Estimated by a model fitted to DFT

- film of Cu6Sn5(110) [C2/c] on molybdenum diselenide (0001) [P6_3/mmc]: ML-estimated r2SCAN+rVV10 (remark: this method failed a lab check: work of separation) work of interfacial separation 0.55 J m⁻²
- film of zirconium disilicide (001) [Cmcm] on thorium(IV) nitride (01-15) [R-3m]: ML-estimated r2SCAN+rVV10 (remark: this method failed a lab check: work of separation) work of interfacial separation 1.48 J m⁻²
- Cmmm Ta5B6(010) on I41/a HfGeO4(112): ML-estimated r2SCAN+rVV10 (remark: this method failed a lab check: work of separation) work of interfacial separation 2.26 J m⁻²
- film of niobium diselenide (0001) [P6_3/mmc] on CaMg2Sb2(0001) [P-3m1]: ML-estimated r2SCAN+rVV10 (remark: this method failed a lab check: work of separation) work of interfacial separation 0.71 J m⁻²
- film of Ti5Se4(110) [I4/m] on lithium hexafluorozirconate (10-10) [P-31m]: ML-estimated r2SCAN+rVV10 (remark: this method failed a lab check: work of separation) work of interfacial separation 0.42 J m⁻²
- film of potassium hydride (100) [Fm-3m] on KGa3(112) [I-4m2]: ML-estimated r2SCAN+rVV10 work of interfacial separation 0.53 J m⁻²
- Fm-3m VH2(111) on P-3m1 CaI2(0001): ML-estimated r2SCAN+rVV10 (remark: this method failed a lab check: work of separation) work of interfacial separation 0.22 J m⁻²
- film of dimolybdenum nitride (100) [I4_1/amd] on nickel disilicide (110) [Fm-3m]: ML-estimated r2SCAN+rVV10 work of interfacial separation 2.93 J m⁻²
- film of tantalum disilicide (10-10) [P6_422] on AuZn(100) [Pm-3m]: ML-estimated r2SCAN+rVV10 work of interfacial separation 2.72 J m⁻²
- film of YGa2(0001) [P6/mmm] on TaMoN(001) [P4/nmm]: ML-estimated r2SCAN+rVV10 work of interfacial separation 1.96 J m⁻²
- film of NiSi3P4(101) [I-42m] on zinc oxide (11-20) [P6_3mc]: ML-estimated r2SCAN+rVV10 work of interfacial separation 1.4 J m⁻²
- film of scandium dodecaboride (111) [Fm-3m] on lanthanum nitride (100) [Fm-3m]: ML-estimated r2SCAN+rVV10 (remark: this method failed a lab check: work of separation) work of interfacial separation 2.53 J m⁻²
- film of hafnium ditelluride (0001) [P-3m1] on MgAu(111) [Pm-3m]: ML-estimated r2SCAN+rVV10 work of interfacial separation 0.76 J m⁻²
- Fm-3m Rh(110) on P4mm BaTiO3(210): ML-estimated r2SCAN+rVV10 (remark: this method failed a lab check: work of separation) work of interfacial separation 1.92 J m⁻²
- film of ditantalum boride (001) [I4/mcm] on tantalum disulfide (0001) [P6_3/mmc]: ML-estimated r2SCAN+rVV10 work of interfacial separation 2.77 J m⁻²
- P63/m Si3N4(10-10) on I4122 CdAs2(110): ML-estimated r2SCAN+rVV10 work of interfacial separation 0.82 J m⁻²
- film of zirconium(0001) [P6_3/mmc] on barium hydride iodide (001) [P4/nmm]: ML-estimated r2SCAN+rVV10 (remark: this method failed a lab check: work of separation) work of interfacial separation 0.73 J m⁻²
- film of Co2MnGa(110) [Fm-3m] on Mo2GaC(0001) [P6_3/mmc]: ML-estimated r2SCAN+rVV10 work of interfacial separation 5 J m⁻²
- film of hafnium diboride (0001) [P6/mmm] on chrome carbide (101) [Pnma]: ML-estimated r2SCAN+rVV10 work of interfacial separation 5.21 J m⁻²
- La(001) on GaN(10−10) (wurtzite structure): ML-estimated r2SCAN+rVV10 (remark: this method failed its lab check) work of separation (WoS) 2.42 J m⁻²
- cerium(001)/TiSi-ended Mn5Si3-type pentatitanium trisilicide (10−11) stack: ML-estimated r2SCAN+rVV10 (remark: this method has passed no lab check, and failed one on pairs that react) work of separation (WoS) 2.91 J m⁻²
- R-3m MgCN2(01-12) on Pnma BaBr2(001): ML-estimated r2SCAN+rVV10 work of interfacial separation 0.45 J m⁻²
- film of molybdenum ditelluride (001) [P2_1/m] on LaRh2(111) [Fd-3m]: ML-estimated r2SCAN+rVV10 work of interfacial separation 1.53 J m⁻²
- film of Bi2In4S9(100) [P2_1/m] on CsAgO(110) [I4/m]: ML-estimated r2SCAN+rVV10 work of interfacial separation 0.38 J m⁻²